Machine-learning estimates, not calculations

Compound	Functional	Remark	Work of separation [J/m²]
film of KZnF3(100) on PbF2(110)	surrogate r2SCAN+rVV10	-	0.84
film of bcc W(110) on Ru5Si3(100)	surrogate r2SCAN+rVV10	-	5.43
film of Hf2Si(211) on MnPd(001)	surrogate r2SCAN+rVV10	-	3.66
Pt(111)/Ta2C(0001)	surrogate r2SCAN+rVV10	this method has passed no lab check, and failed one on pairs that react	6.23
film of AuSn4(001) on ZnAl2O4(111)	surrogate r2SCAN+rVV10	this method failed a lab check: work of separation	1.88
film of YGe3(001) on hexagonal NbN(10-11)	surrogate r2SCAN+rVV10	-	2.85
film of NdZn(111) on PrB6(111)	surrogate r2SCAN+rVV10	-	2.26
Pm-3m ThRh3(100) on Fm-3m Co2FeAl(110)	surrogate r2SCAN+rVV10	-	4.47
film of IrGe4(10-10) on TiTc(100)	surrogate r2SCAN+rVV10	-	4.19
film of Cu2GeTe3(010) on ScPd3(100)	surrogate r2SCAN+rVV10	-	1.89
film of NiSb2(010) on AuZn(100)	surrogate r2SCAN+rVV10	-	1.63
film of ThN(100) on Ca2Nb2O7(110)	surrogate r2SCAN+rVV10	this method failed a lab check: work of separation	1.77
film of AlTi4N3(0001) on VIr3(111)	surrogate r2SCAN+rVV10	-	5.8
film of Ac(111) on cubic CdS(110)	surrogate r2SCAN+rVV10	this method failed a lab check: work of separation	1.78
film of CoGa(110) on Ru4Si3(001)	surrogate r2SCAN+rVV10	-	3.45
film of Cu3TaTe4(100) on ScF3(110)	surrogate r2SCAN+rVV10	-	0.34